compound  symmetry  case  theory  VBM depth below vacuum [eV]
hexagonal AgScO2  P6_3/mmc  (10-10) slab, from the bulk band edges  ML-DFT-HSE06  6.36